We used a machine-learned model to estimate what the named method would give for every value below; these are not calculations or measurements. Some random noise has been added.

Estimated neutral-state binding energy for F on the As sublattice adjacent to a single Se atom replacing As in GaAs (F-43m) (surrogate HSE06): about 0.8 eV.
According to surrogate HSE06, the binding energy for substitutional Au on the N site directly beside one Ag atom in an interstitial position in Si2N2O (Cmc21) (remark: all defects neutral) equals 3.3 eV.
When substitutional vanadium in the first coordination shell of Be on a host lattice site in C is treated with surrogate HSE06, the association energy (energy released on pairing, with all species neutral) is 6.7 eV.
At the surrogate HSE06 level, the pair binding energy (neutral charge states, negative if unbound) for AlN containing the P-on-Al substitution and a single N vacancy as nearest neighbours is 1.7 eV.
The surrogate HSE06 result for the binding energy (separated minus paired, all defects neutral) of one Pd atom in place of a host Hf atom and one Mn atom in an interstitial position in adjacent positions in the monoclinic HfO2 lattice is 5.83 eV.
Entry for C at an interstitial site next to a single Li atom replacing Zn in ZnO: surrogate HSE06 binding energy (separated minus paired, all defects neutral) = 1.9 eV.
Note that the surrogate HSE06 pair binding energy (neutral charge states, negative if unbound) for substitutional Cu on the Mo site as a nearest neighbour of one Cr atom in an interstitial position in MoS2 (P63/mmc) is 4.80 eV.
Density functional theory with surrogate HSE06 puts the binding energy (cost of moving the two defects far apart, all species neutral) for a defect pair in bulk hexagonal BN with interstitial B next to P on the B sublattice at 3.48 eV.
According to surrogate HSE06, the neutral-state binding energy for a pair of adjacent defects in diamond comprising an interstitial C atom and a substitutional P atom equals 3.0 eV.
When the Co interstitial as a nearest neighbour of the F_P substitutional defect in zinc-blende InP is treated with surrogate HSE06, the neutral-state binding energy is about 1.8 eV.
Method: surrogate HSE06; property: binding energy (drop in energy from two distant neutral defects to one neutral pair); structure: Ta at a site normally held by Hf paired with As at a site normally held by Hf at nearest-neighbour distance in polar orthorhombic HfO2; value: 1.20 eV.
System: a defect pair in 3C-SiC with the Br_C substitutional defect next to interstitial F; functional: surrogate HSE06; binding energy (cost of moving the two defects far apart, all species neutral): 2.7 eV.
This section concerns monoclinic HfO2 with one Na atom in an interstitial position sitting right next to vanadium occupying one Hf site, whose defect-pair binding energy (all species neutral, positive for attraction) in surrogate HSE06 is 1.7 eV.
